| Formula | Symmetry | Theory | Spin-splitting coefficient αCB [eV Å] |
|---|---|---|---|
| PH4P2SO2F5 | P21/m, no. 11 | ML-r2SCAN+SOC | 0.0000 |
| vanadyl arsenate | P42/mbc, no. 135 | ML-r2SCAN+SOC | 0.0000 |
| YBe3P3 | R-3, no. 148 | ML-r2SCAN+SOC | 0.0000 |
| C8H7KS2 | P21/c | ML-r2SCAN+SOC | 0.0000 |
| cubic antiperovskite trisodium oxybromide | - | ML-r2SCAN+SOC | 0.0000 |
| ZnGe2Se4 | R-3, no. 148 | ML-r2SCAN+SOC | 0.0000 |
| RbInGa2Br8 | R3, no. 146 | ML-r2SCAN+SOC | 0.1042 |
| NaTl5Br6 | C2/m, no. 12 | ML-r2SCAN+SOC | 0.0000 |
| B4H5N | Pnma | ML-r2SCAN+SOC | 0.0000 |
| BaSrHg4F12 | Cc | ML-r2SCAN+SOC | 0.0546 |
| YZnInSe3 | Pnma, no. 62 | ML-r2SCAN+SOC | 0.0000 |
| CsNaYCl5 | C2/c | ML-r2SCAN+SOC | 0.0000 |
| TlHgPF6 | Cm | ML-r2SCAN+SOC | 0.2338 |
| Ra2PbO4 | I4/mmm, no. 139 | ML-r2SCAN+SOC | 0.0000 |
| B14H12As2Cu2N6 | C2/c | ML-r2SCAN+SOC | 0.0000 |
| Tl3La2AsS6 | C2/m | ML-r2SCAN+SOC | 0.0000 |
| BiYO3 | Pnma, no. 62 | ML-r2SCAN+SOC | 0.0000 |
| C12H8O4N2 | P-1, no. 2 | ML-r2SCAN+SOC | 0.0000 |
| LaBeZrN3 | Pmc21, no. 26 | ML-r2SCAN+SOC | 0.0821 |
| C10H14Br2FN | P-1, no. 2 | ML-r2SCAN+SOC | 0.0000 |
| C18H17NO4 | P-1 | ML-r2SCAN+SOC | 0.0000 |
| Ag2Ca3Cl8 | C2/m, no. 12 | ML-r2SCAN+SOC | 0.0000 |
| C10H24Br2GeAs2 | Pnma, no. 62 | ML-r2SCAN+SOC | 0.0000 |
| KSrH2F | P4/mmm, no. 123 | ML-r2SCAN+SOC | 0.0000 |
| Y4As2Se9 | Pbcn, no. 60 | ML-r2SCAN+SOC | 0.0000 |
| Zn(HSeO4)2 | P21/c, no. 14 | ML-r2SCAN+SOC | 0.0000 |
| BaAgCuS2 | Cmme, no. 67 | ML-r2SCAN+SOC | 0.0000 |
| ScPuO4(OH)2 | P-1, no. 2 | ML-r2SCAN+SOC | 0.0000 |
| calcium pentafluoroaluminate | Immm, no. 71 | ML-r2SCAN+SOC | 0.0000 |
| C6H17Cl2N3O5Mn | P-1 | ML-r2SCAN+SOC | 0.0000 |
| C30H28N2B4Se4 | P-1, no. 2 | ML-r2SCAN+SOC | 0.0000 |
| C22H30GeO4 | P21, no. 4 | ML-r2SCAN+SOC | 0.0563 |